# Estimates from a network trained on simulations for possibly hypothetical materials (not calculations)

- Pt2RhAs6 (C2/m): ML-r²SCAN+rVV10 reflectance (λ = 650 nm) 49.0 %
- LuNbO4 (I41/a): ML-DFT (r2SCAN) average ħω_LO 63.0 meV
- AgCoTeO6 (Pc): ML-r²SCAN+U stiffness matrix element C66 136.2 GPa
- P63/mmc Ta2AlC(0001) on I41/amd Mo2N(001): ML-r²SCAN+rVV10 shortest nearest-neighbor distance across the interface 2.21 Å
- Ba4Zn3In (Pmm2): ML-DFT (r2SCAN) R_min at the reflectivity dip 41.6 %
- Mg11Ga2Cu3B6Au6 (Cmc21): ML-DFT (r2SCAN) DOS at the Fermi level 0.239 per eV per atom
- Ce2AgO2Se2 (P-4m2): ML-DFT (r2SCAN) interband imaginary permittivity ε″ at 1.5 eV 1.27
- SiAs2O7 (P21/c): ML-DFT (r2SCAN) electron DOS mass m_de 0.52 mₑ
- HfCuAs2 (P4/nmm): ML-DFT (r2SCAN) reflectance (λ = 650 nm) 55.8 %
- ordered Mg0.5Zn0.5S (P3m1): ML-r²SCAN+rVV10 and r²SCAN largest squared electromechanical coupling factor for thickness-shear vibration 4.6 %
- Au5MgNi4 (P4/mmm): ML-DFT (r2SCAN) DOS at the Fermi level 0.700 per eV per atom
- Sr2ZnAsN (P21/m): ML-r²SCAN+rVV10 energy spacing of the two uppermost valence bands 0.585 eV
- Cu2Al2Se3O (C2), (001) surface, from the bulk band edges: ML-DFT (r2SCAN) CBM depth below vacuum 3.94 eV
- Ni6RhCl11 (P1): ML-r²SCAN+U largest magnetic moment from the spin density integrated over an atomic sphere 1.65 μB
- Be2MgSiSe4 (Pmn21), silicon antisite on the magnesium site: ML-hybrid DFT (HSE06) (remark: further charges may be stable) donor ionization energy (1+/0) 1.62 eV
- VPd5Au2 (Pbam): ML-DFT (r2SCAN) interband imaginary permittivity ε″ at 1.5 eV 40.9
- Mg2HfN2 (P63mc): ML-r²SCAN+rVV10 E_coh per atom 5.34 eV atom⁻¹
- Zn3CrGaNi7Sn4 (P-3): ML-DFT (r2SCAN) stiffness matrix element C11 210 GPa
- ScCu4Si2 (R-3m): ML-DFT (r2SCAN) largest principal plasma frequency 5.75 eV
- MgGaAlSSe3 (P1): ML-r²SCAN+rVV10 and r²SCAN largest longitudinal piezoelectric voltage constant 57 mV m/N
- RhCu (C2/m): ML-DFT (r2SCAN) (remark: probably metallic, and in good metals electrons carry most of the heat) κ_ph,min 1.10 W/mK
- La3Ni13B2 (P6/mmm): ML-DFT (r2SCAN) E(lowest non-FM order) − E(FM) -1 meV per magnetic atom
- Sc6Zn4Ag3Ge2 (Pc): ML-DFT (r2SCAN) Fermi velocity v_F (rms) 2.57 ×10⁵ m/s
- La2CoSb3 (P4/nmm): ML-r²SCAN+rVV10 worst-axis resistivity scaling figure of merit ρ_0 × λ 160 ×10⁻¹⁶ Ω m²
- Ba2CrS4 (Pnma): ML-r²SCAN+rVV10 and r²SCAN average ħω_LO 20.2 meV
- CsInO2 (P63/mmc): ML-DFT (r2SCAN) E_coh per atom 3.85 eV atom⁻¹
- KHSO4 (P1): ML-DFT (r2SCAN) dE_g/dP 155 meV/GPa
- Rb2FrLaF6 (P21/c): ML-r²SCAN shifted to the HSE06 gap birefringence in the long-wavelength limit 0.0038
- CaHoPt2Ni2 (P-3m1): ML-DFT (r2SCAN) interband imaginary permittivity ε″ at 1.25 eV 26.5
- MnAg4Ru2 (I4/mmm): ML-DFT (r2SCAN) energy of the lowest plasmon mode 9.0 eV
- PdRh5Ir6 (P-1): ML-DFT (r2SCAN) DOS at the Fermi level (SOC included) 1.19 per eV per atom
- Sn4OF6 (P212121), interstitial Mg: ML-r²SCAN, against HSE06's band edges energy separation between the deepest defect level and the nearest band edge 1.70 eV